Source of all values: a machine-learned model estimating the named method's output, not calculations or measurements. Some random noise has been added.

Method: ML-estimated DFT (r2SCAN); property: interfacial segregation energy; structure: a single Pt interstitial sitting between the Ti3Pd5 film and the Si(110) surface (remark: an idealized interface); value: -1.74 eV.
Applied to a single Zn atom replacing Si at an interface site in the amorphous Sc0.9Al0.1O1.5/Si(100) stack (remark: an idealized interface; a learned potential made the glass), ML-estimated DFT (r2SCAN) gives the energy of segregation (dopant at the optimal interface site minus dopant in the semiconductor) as 0.05 eV.
Next is an interstitial S atom at the plane of contact between Ti and SiGe(100) (remark: an idealized interface), where ML-estimated DFT (r2SCAN) puts the segregation energy (dopant energy at the best interface site minus that inside the semiconductor) at -2.79 eV.
In the ML-estimated DFT (r2SCAN) description of the amorphous AlN0.14O1.29/Si(100) heterointerface hosting one vanadium atom in an interstitial position (remark: an idealized interface; a learned potential made the glass), the interfacial dopant segregation energy is -0.1 eV.
Note that the ML-estimated DFT (r2SCAN) bulk-to-interface segregation energy for a single F interstitial at the junction of Be5Au and Si(100) (remark: an idealized interface) is about -2.3 eV.
If you need the interfacial segregation energy for the amorphous ZrN0.19O1.71/SiGe3(001) interface with Sn substituting for Si (remark: an idealized interface; a learned potential made the glass), ML-estimated DFT (r2SCAN) gives about 0.0 eV.
Applied to the YAs/Si(100) interface with Be on a host lattice site (remark: an idealized interface), ML-estimated DFT (r2SCAN) gives the interfacial segregation energy (energy at the preferred interface site, taking the semiconductor interior as zero) as -1.7 eV.
Question: For the C-on-Ge substitution in the interfacial region of LaZn5 (relaxed from COD 2233312)/Ge(100) (remark: an idealized interface), what is the bulk-to-interface transfer energy (dopant energy at the best interface site minus that in the semiconductor) in ML-estimated DFT (r2SCAN)? Answer: about -0.7 eV.
Entry for an extra Co atom between lattice sites at the interface that Ge(111) forms with W (remark: an idealized interface): ML-estimated DFT (r2SCAN) interfacial segregation energy (energy at the preferred interface site, taking the semiconductor interior as zero) = -2.5 eV.
Estimated segregation energy (energy change on moving the dopant from inside the semiconductor to its most stable interface site) for the Cr/SiGe(110) heterointerface hosting one Zr atom in an interstitial position (remark: an idealized interface) (ML-estimated DFT (r2SCAN)): -2.30 eV.
Note that the ML-estimated DFT (r2SCAN) interfacial segregation energy for the YSi/Ge(100) heterointerface hosting Se substituting for Ge (remark: an idealized interface) is -2.9 eV.
As for one Pd atom in an interstitial position at the boundary between SiGe(100) and a film of amorphous Ti0.8B0.2O1.63N0.18 (remark: an idealized interface; a learned potential made the glass), the segregation energy per atom (most stable interface position minus a position inside the semiconductor) with ML-estimated DFT (r2SCAN) comes out at -0.4 eV.
[ML-estimated DFT (r2SCAN)] The minimum segregation energy (interface minus semiconductor interior, at the most favourable site) for the Ni2Ga3 (relaxed from COD 7221118)/Si(100) heterointerface hosting a substitutional Mg atom (remark: an idealized interface) is -2.5 eV.
For substitutional Zn on the Si site where amorphous Dy0.9Si0.1O1.55 meets SiGe(100) (remark: an idealized interface; a learned potential made the glass), we find the ML-estimated DFT (r2SCAN) interface segregation energy (referenced to the dopant inside the semiconductor, negative if the best interface site attracts it) to be about 0.0 eV.
Note on Ru at an interstitial site at the interface of Ge(110) with an overlayer of WSi2 (remark: an idealized interface): interfacial segregation energy with ML-estimated DFT (r2SCAN) is -3.3 eV.
